A fitted model's guesses for possibly hypothetical materials:

| crystal | space group | case | theory | remark | result |
|---|---|---|---|---|---|
| rhombohedral CsMg₂Mn₄ | R3̄m | - | ML-DFT (PBEsol) | - | estimated bandgap 0.00 eV |
| amorphous Si₃₉.₁Ca₁.₂O₂₀.₃N₃₉.₄ | - | - | ML-r2SCAN meta-GGA | a learned potential made the glass | static k value 7.36 |
| triclinic Hg₈In₇BP₈S₈ | P1 | - | ML-HSE06 hybrid DFT | - | E_form -0.28 eV per atom |
| Ti₃InN (100) on a CuAlS₂ (101) substrate | - | - | ML-r2SCAN+rVV10 with HSE06 band edges | this method failed a lab check | n-type Schottky barrier 1.38 eV |
| Au (111) on a BaCu₂S₂ (001) substrate | - | - | ML-r2SCAN+rVV10 with HSE06 band edges | this method failed a lab check | n-type Schottky barrier 1.56 eV |
| cubic lanthanum diarsenide (100) surface | Pa3̄ | from the bulk band edges | ML-HSE06 hybrid DFT | - | ionisation energy 4.18 eV |
| orthorhombic ordered Ba₁.₅Sr₁.₅SnAs₂P₂ | Pmna | - | ML-r2SCAN and r2SCAN+rVV10 | - | high-frequency dielectric constant ε_∞ 9.4 |
| bilayer Bi2Te3 | - | - | ML-r2SCAN+rVV10 | this method failed a lab check | W_sep 0.301 J/m2 |
| tetragonal Zr₂BN (112) surface | P4/mmm | - | ML-r2SCAN meta-GGA | - | surface energy γ 2.09 J/m2 |
| orthorhombic thallium antimony telluride (100) surface | Pbcm | - | ML-r2SCAN meta-GGA | - | ionisation energy 4.56 eV |
| monoclinic Y₃ONS₂ | C2/m | Mg substitutional on Y | ML-r2SCAN with HSE06 band edges | further charges may be stable | transition level ε(-/0) measured from the VBM 0.77 eV |
| rhombohedral Cs₄MgBi₂ (0001) surface | R3̄m | - | ML-r2SCAN meta-GGA | - | ionisation energy 2.31 eV |
| monoclinic TeSeO₄ | P2₁ | - | ML-r2SCAN meta-GGA | - | optical dielectric constant calculated with r2SCAN 4.40 |
| Bi2Te2BrCl | Pmm2 | - | ML-HSE06 hybrid DFT | - | estimated bandgap 1.12 eV |
| Ge3O | Fm-3m | (331) surface | ML-r2SCAN meta-GGA | - | work function Φ 4.79 eV |
| rhombohedral YZn₂Ga₄Al | R3̄m | - | ML-r2SCAN meta-GGA | - | ω_p 6.08 eV |
| ScRu/AlP (001) Schottky junction | - | - | ML-r2SCAN meta-GGA | - | interfacial energy -0.22 J/m2 |
| rhombohedral BaHf₂Sc₁₂Al₃Sn₃N₆ (112̄0) surface | R3 | - | an ML model of the study of adsorption in HSE06+D4 (starting from r2SCAN's structures) | - | adsorption energy of oxygen from HSE06 with the D4 dispersion correction -2.94 eV |
| film of c-BN (110) on RbCaF₃ (100) | - | - | ML-r2SCAN+rVV10 | this method failed a lab check | ideal work of separation 0.87 J/m2 |
| rhombohedral Sc₂MgAl | R3̄m | pair of Sc_Al and Al_Sc antisite defects, charge: 0 | ML-r2SCAN meta-GGA | - | formation energy of a close antisite pair 1.65 eV |
| Ta₂Co/InAlAs₂ (001) Schottky junction | - | - | ML-r2SCAN meta-GGA | - | interfacial energy 0.80 J/m2 |
| amorphous Ti₂₄Zr₉.₃O₆₆.₇ | - | - | ML-r2SCAN+rVV10 | a learned potential made the glass | mass density (ρ) 4.42 g/cm3 |
| LaIn2 | P6/mmm | (11-22) surface | ML-r2SCAN meta-GGA | - | surface energy γ 0.82 J/m2 |
| palmierite-type lead orthovanadate (0001) surface | - | - | ML-r2SCAN+rVV10 | - | surface energy γ 0.45 J/m2 |
| CoSb on amorphous HfO2 | - | - | ML-r2SCAN meta-GGA | a learned potential made the glass; this method failed a lab check | Φ_m,eff 4.79 eV |
| amorphous H32Co25B28N15 at 2.820 g/cm³ | - | - | ML-r2SCAN+rVV10 | a learned potential made the glass | elastic modulus 360 GPa |
| amorphous Co51Fe38Te11 | - | - | ML-r2SCAN meta-GGA | a learned potential made the glass; the modulus is about 15% above a fully relaxed glass's | elastic modulus 117 GPa |
| TlF2 | Cmce | - | ML-r2SCAN meta-GGA | - | hole eff. mass 2.82 mₑ |
| amorphous Si₁₁.₂Hf₈.₃Ta₇.₆La₆O₆₆.₉ | - | - | ML-r2SCAN+rVV10 | a learned potential made the glass | elastic modulus 86 GPa |
| MoSSe monolayer (S side down)/As (0001) interface | - | - | ML-r2SCAN+rVV10 with HSE06 band edges | this method failed a lab check | n-type Schottky barrier 0.17 eV |
| cubic YbZn (211) surface | Pm3̄m | - | ML-r2SCAN meta-GGA | - | work function Φ 3.11 eV |
| trigonal NbRu₁₅B₂₄ | P3m1 | - | ML-r2SCAN meta-GGA | - | E_form -0.34 eV per atom |